Approximate values from a learned model for possibly hypothetical materials (not simulated directly):

According to ML-RPBE, Sm4Th5Se(105) [Immm, orthorhombic] has a ΔE_N (RPBE) of -2.63 eV.

According to ML-r2SCAN, KTi2Mo7S18 [P-6m2] has a predicted band gap of 0.00 eV.

At the ML-r2SCAN level, amorphous Co73Hf20La7 (remark: a learned potential made the glass) shows an energy of formation of -0.03 eV/atom.

According to ML-r2SCAN+rVV10 with HSE06 band edges, Fm-3m Na2Se(111) deposited on C2/c ZnSiO3(110) has a barrier height for holes going from the film to the substrate of 2.95 eV.

According to ML-HSE06, TiSn5O8 [Cccm, orthorhombic] has a predicted band gap of 2.19 eV.

At the ML-r2SCAN level, TiC on top of GaAs(001) shows an interface energy E_int of 0.69 J/m2.

According to ML-r2SCAN+rVV10, glassy Ge0.38Sb0.09Te0.53 (remark: a learned potential made the glass) has a Young modulus of 26.8 GPa.

At the ML-r2SCAN level, silver metaantimonate(001) [C2/m, monoclinic] shows a specific surface energy of 0.48 J/m2.

According to ML-r2SCAN, BiAuPdRh [F-43m, cubic] has a G of 16.0 GPa.

At the ML-r2SCAN level, a dilute As impurity in iridium [Fm-3m, cubic] shows a solution energy referenced to the solute's elemental chemical potential of 1.61 eV.

According to ML-r2SCAN with HSE06 band edges, Ca3Au on CdTe(110) (remark: this method failed a lab check) has an electron Schottky barrier of -0.26 eV.

At the ML-r2SCAN level, HgZnSe2 [P4122] shows a predicted band gap of 0.70 eV.

According to ML-r2SCAN, CoVTi2 [P4/mmm, tetragonal] has an unscreened plasma frequency of 3.09 eV.

At the ML-HSE06 level, MoGd6O12 [R-3, rhombohedral] shows a clamped-ion dielectric permittivity ε(∞) of 4.33.

At the ML model of a learned potential level, glassy silicon strontium oxynitride (Sr/(Si+Sr) = 0.48, N/(N+O) = 0.35) shows a density ρ of 3.71 g/cc.

At the ML model of the study of adsorption in HSE06 (starting from r2SCAN's structures) level, dicerium tritelluride(001) [Fddd, orthorhombic] shows an adsorption energy E_ads of H at the HSE06 level of 0.42 eV.

According to ML-r2SCAN, BeNa2SiS4(101) [I-4, tetragonal] has a specific surface energy of 0.42 J/m2.

At the ML-r2SCAN+rVV10 with HSE06 band edges level, the Bi(0001)/ilmenite-structured MgTiO3(0001) interface shows an electron Schottky barrier of 2.55 eV.

According to ML-r2SCAN with HSE06 band edges, YC2 on top of AlN(10-10) (remark: this method failed a lab check) has an electron Schottky barrier of 2.49 eV.

According to ML-r2SCAN+rVV10, F-43m InP(110) on P63/mmc TaS2(0001), fit 2 (remark: this method failed a lab check) has a work of separation W_sep of 0.41 J/m2.

At the ML-r2SCAN+rVV10 level, monolayer antimonene on PtTe shows an unrelaxed W_sep of 0.39 J/m2.

According to ML-r2SCAN+rVV10, BL MnPTe3 (remark: this method failed a lab check) has an ideal work of separation of 0.286 J/m2.

At the ML-r2SCAN level, Zr3Au2Al7 [R-3m] shows a predicted band gap of 0.00 eV.

At the ML-r2SCAN+rVV10 level, Tc4IBr16F [Pm, monoclinic] shows an E_f of -0.56 eV/atom.

According to ML-r2SCAN with HSE06's shift, glassy boron silicon oxynitride (Si/(B+Si) = 0.47, N/(N+O) = 0.25) (remark: a learned potential made the glass; this method failed a lab check) has a predicted Tauc gap of 5.52 eV.

According to ML-HSE06, a Sm-on-Pd substitution in monoclinic PdGeO<sub>4</sub> [C2/m] (remark: further charges may be stable; 4f levels left out) has an acceptor ionization energy (0/−) of 1.16 eV.

According to ML-HSE06, substitutional nitrogen on the oxygen site (NO) in NpCaSr2O6 [P21/c, monoclinic] (remark: further charges may be stable) has an acceptor ionization energy (0/−) of 2.11 eV.

According to ML-r2SCAN+rVV10, Sn3Mg6Na2Cs4Te12 [R3, rhombohedral] has an effective mass (holes) of 1.63 m0.

According to ML-r2SCAN, Ca3Ag2Au [Cmmm] has an unscreened plasma frequency of 5.96 eV.

According to ML-r2SCAN, Pd4Co4Mn4GeSi3 [Cmmm, orthorhombic] has a predicted band gap of 0.00 eV.

At the ML-r2SCAN level, BeCuAgGeS4 [I-4, tetragonal] shows a bulk modulus B0 of 81 GPa.

At the ML-HSEsol level, LaTaO4 [C2/c] shows an εs of 21.9.